Estimates, from a fitted model

compound | ML-estimated Debye θ [K]
EuS4Ge12 | 260
Au0.1Pd0.9Te2 (P-3m1) | 210
K0.62Sr0.38Fe2As2 | 260
BaAsPt | 200
Na0.7Ca0.3Cu3Ru4O12 (Im-3) | 530
Ni2.7Mn1.3 | 430
Li0.88Nb3O1.45Cl2.55 | 320
Au0.92Zn0.08 | 160
PdCo2Al | 390
Ge12Mg4Sr | 300
LaFePO0.9F0.1 | 360
Sb0.2GaAs0.8 | 320
Pt3AlNd2 | 220
Ni3Li2B | 390
Ti4.7Zr0.3GaSb2 | 340
BiScSSeO (P4/nmm) | 230
YbSiPd | 240
Si2Mn | 730
EuK4Sb12 | 160
Sr1.88CuPb0.12O3 | 430
Ti0.9W0.1B2 | 1100
In2Sb | 130
Co4As4Os5 | 310
Co3RhN | 390
IrTm3Si3 | 330
BaAs2Ir2 | 240
SbPdCuSe3 (P212121) | 200
AlTe3 | 160
CrSCl | 300
Ag0.95Co1.7484Mn0.1116Se2 | 210
Na0.75Li0.25Cu3Ru4O12 | 530
Hg2Pr | 170